ML estimates for materials that may not exist.

formula; symmetry; theory; estimated lowest direct energy gap with spin–orbit effects [eV]
WSnS4; Cmc21, orthorhombic; ML-r²SCAN+rVV10; 0.94
RbSnF5; C2/c, monoclinic; ML-HSE06 hybrid DFT; 7.19
Ba2OBrF; P3m1, trigonal; ML-r²SCAN+rVV10; 3.74
Cs2Yb2SbP; P4mm, tetragonal; ML-HSE06 hybrid DFT; 1.08
Cs2CaPbAs2; P2/m; ML-r²SCAN+rVV10; 0.85
Rb2UGe21Pt3S30; C2/m; ML-HSE06 hybrid DFT; 1.49
Cd2TeS2; P-3m1; ML-HSE06 hybrid DFT; 0.87
PbThBr6; R-3, rhombohedral; ML-r²SCAN+rVV10; 3.21
Zn2HfO4; Imma; ML-HSE06 hybrid DFT; 4.01
K2MgPbS4; I-4, tetragonal; ML-r²SCAN+rVV10; 1.84
Ca3TeO6; P-1; ML-HSE06 hybrid DFT; 5.52
Se9H4N2O4Pb; P21/c, monoclinic; ML-r²SCAN+rVV10; 1.93
Al2TeSe4; P4/nnc, tetragonal; ML-HSE06 hybrid DFT; 2.47
Ca2OBrF; P3m1; ML-HSE06 hybrid DFT; 5.62
CaGaTe(BTe3); Pnma; ML-GW (G0W0@r²SCAN); 2.07
NaCa2BiCl8; P2/m; ML-HSE06 hybrid DFT; 3.91
In2Ag2HgTe4S2; Pmma, orthorhombic; ML-r²SCAN+rVV10; 0.44
CsYI4; C2/c; ML-r²SCAN+rVV10; 3.17
NaSrCoH6; F-43m, cubic; ML-r2SCAN meta-GGA; 2.51
Ag2In2Te3Se; C2, monoclinic; ML-HSE06 hybrid DFT; 0.78
SrAcAl3O7; P21, monoclinic; ML-HSE06 hybrid DFT; 5.88
RbAl2TlS4; P-1, triclinic; ML-HSE06 hybrid DFT; 3.40
Zn3MoN4; Pmn21, orthorhombic; ML-r2SCAN meta-GGA; 2.59
AcHF2; P21/m; ML-r2SCAN meta-GGA; 5.16